These calculated values have been blurred a little, so none is exact

{"formula": "InGaZnO4", "sg": "P2/m", "case": "Al on Zn's site next to F on O's site, an ordered alloy", "xc": "approximate HSE06", "association energy (Al_Zn• + F_O• -> (Al_Zn–F_O)••, positive means attraction) [eV]": -0.82}
{"formula": "hafnon (HfSiO4)", "case": "F-N pair (F_O–N_O)", "xc": "approximate HSE06", "association energy (E_F at midgap, positive means attraction) [eV]": 0.89}
{"formula": "monoclinic ZrO2", "case": "Sr-F pair (Sr_Zr–F_i)", "xc": "approximate HSE06", "remark": "Sr_Zr–F_i can rearrange into a lower defect; F_i can rearrange into a lower defect", "association energy (Sr_Zr′′ + F_i′ -> (Sr_Zr–F_i)′′′, positive means attraction) [eV]": 0.56}
{"formula": "theta-Al2O3", "case": "F-N pair (F_O–N_O)", "xc": "approximate HSE06", "association energy (F_O• + N_O• -> (F_O–N_O)••, positive means attraction) [eV]": -0.96}
{"formula": "Si-I", "case": "Au-In pair (Au_Si–In_Si)", "xc": "approximate HSE06", "association energy (E_F at the CBM, positive means attraction) [eV]": -0.07}
{"formula": "wurtzite AlN", "sg": "P6_3mc, No. 186", "case": "Ge-Ge pair (Ge_Al–Ge_Al)", "xc": "approximate HSE06", "association energy (neutral defects, positive means attraction) [eV]": 1.82}
{"formula": "ordered Hf0.5Zr0.5O2", "sg": "Pc, No. 7", "case": "Mg-Si pair (Mg_Hf–Si_Hf), ordered mixed crystal", "xc": "approximate HSE06", "remark": "the host may rearrange around Mg_Hf–Si_Hf(0)", "association energy (Mg_Hf′ + Si_Hf• -> (Mg_Hf–Si_Hf)×, positive means attraction) [eV]": 2.19}
{"formula": "monoclinic HfO2", "sg": "P21/c", "case": "interstitial H next to interstitial N", "xc": "approximate HSE06", "remark": "H_i–N_i can rearrange into a lower defect; N_i can rearrange into a lower defect", "association energy (H_i• + N_i•• -> (H_i–N_i)•••, positive means attraction) [eV]": -0.23}
{"formula": "rutile TiO2", "sg": "P4_2/mnm, No. 136", "case": "Nb-H pair (Nb_Ti–H_i)", "xc": "approximate HSE06", "remark": "sensitive to the host's soft mode", "association energy (Fermi level at the host's own trapped electron's level, positive means attraction) [eV]": 0.12}
{"formula": "zinc-blende InP", "sg": "F-43m, No. 216", "case": "Cd-O pair (Cd_In–O_P)", "xc": "approximate HSE06", "association energy (Cd_In′ + O_P• -> (Cd_In–O_P)×, positive means attraction) [eV]": 1.14}
{"formula": "wurtzite GaN", "sg": "P63mc", "case": "As on N's site next to Fe on Ga's site", "xc": "approximate HSE06", "association energy (As_N× + Fe_Ga× -> (As_N–Fe_Ga)×, positive means attraction) [eV]": 0.54}
{"formula": "4H-SiC", "sg": "P6_3mc, No. 186", "case": "Ga-S pair (Ga_Si–S_C)", "xc": "approximate HSE06", "association energy (Ga_Si′ + S_C• -> (Ga_Si–S_C)×, positive means attraction) [eV]": 0.92}
{"formula": "α-Ge", "case": "Sn-Sn pair (Sn_Ge–Sn_Ge)", "xc": "approximate HSE06", "association energy (E_F at the CBM, positive means attraction) [eV]": -0.12}
{"formula": "monoclinic Ga2O3", "case": "Ca-F pair (Ca_Ga–F_O)", "xc": "approximate HSE06", "association energy (Ca_Ga× + F_O• -> (Ca_Ga–F_O)•, positive means attraction) [eV]": 0.62}
{"formula": "α-quartz SiO2", "sg": "P3221", "case": "N on O's site next to a vacancy of O", "xc": "approximate HSE06", "remark": "N_O–v_O(+1) has rearranged away from the named sites", "association energy (N_O× + V_O• -> (N_O–V_O)•, positive means attraction) [eV]": 4.05}
{"formula": "cubic BAs", "sg": "F-43m, No. 216", "case": "C-vacancy pair (C_As–V_As)", "xc": "approximate HSE06", "remark": "C_As–v_As(-1) can rearrange into a lower defect; v_As(0) can rearrange into a lower defect", "association energy (C_As′ + V_As× -> (C_As–V_As)′, positive means attraction) [eV]": 0.65}